Rough figures, taken from calculations and perturbed at random.

[approximate HSE06] The binding energy (positive if they attract) (between neutral defects) for the (Zr_Hf–v_Hf) defect complex in monoclinic HfO₂ (P2₁/c) (remark: the host may rearrange around Zr_Hf–v_Hf(0); the host may rearrange around v_Hf(0)) is about 0.5 eV.
The binding energy (positive if they attract) (between neutral defects) that approximate HSE06 assigns to the (Al_Ti–Na_Sr) defect complex in antiferrodistortive SrTiO₃ (remark: sensitive to the host's soft mode; the perfect host can distort, which the reference lacks; the host may rearrange around Al_Ti–Na_Sr(0)) is 0.8 eV.
With exchange and correlation described by approximate HSE06, the binding energy (positive if they attract) (between neutral defects) for the (Sn_Ga–Hᵢ) defect complex in GaN is 1.5 eV.
This section concerns the (C_As–N_As) defect complex in GaAs, whose binding energy (positive if they attract) (between neutral defects) in approximate HSE06 is -0.41 eV.
Within approximate HSE06, the binding energy (positive if they attract) (between neutral defects) for the (Hᵢ–Hᵢ) defect complex in baddeleyite-type HfO₂ comes to about 4.2 eV.
In the approximate HSE06 description of the (C_As–v_As) defect complex in AlAs, the binding energy (positive if they attract) (between neutral defects) is about 2.16 eV.
Using approximate HSE06, we find that the binding energy (positive if they attract) (between neutral defects) for Al on Ge's site next to Sb on Ge's site in rutile GeO2 (P42/mnm) is 3.90 eV.
The approximate HSE06 value of the binding energy (positive if they attract) (between neutral defects) for the (Hᵢ–Hᵢ) defect complex in fluorite CaF₂ is about 4.8 eV.
The binding energy (positive if they attract) (between neutral defects) that approximate HSE06 assigns to the (Nb_Hf–v_Hf) defect complex in m-HfO₂ (remark: the host may rearrange around Nb_Hf–v_Hf(0); Nb_Hf–v_Hf can rearrange into a lower defect; the host may rearrange around v_Hf(0)) is 2.44 eV.
With exchange and correlation described by approximate HSE06, the binding energy (positive if they attract) (between neutral defects) for the (La_Zr–La_Zr) defect complex in ordered Hf₀.₅Zr₀.₅O₂ (Pc, ordered alloy structure) (remark: La_Zr–La_Zr(0) has rearranged away from the named sites; the host may rearrange around La_Zr–La_Zr(0)) is about 0.84 eV.
Here the binding energy (positive if they attract) (between neutral defects) for the (C_O–La_Hf) defect complex in ferroelectric orthorhombic HfO₂ is given by approximate HSE06 as 3.6 eV.
Modelling the (Mg_Hf–Y_Zr) defect complex in ordered Hf₀.₅Zr₀.₅O₂ (Pc, ordered alloy structure) (remark: the host may rearrange around Mg_Hf–Y_Zr(0); the host may rearrange around Mg_Hf(0)) with approximate HSE06, one finds that the binding energy (positive if they attract) (between neutral defects) is 0.75 eV.
Entry for the (Hf_Al–Sr_La) defect complex in rhombohedral LaAlO₃: approximate HSE06 binding energy (positive if they attract) (between neutral defects) = about 5.29 eV.
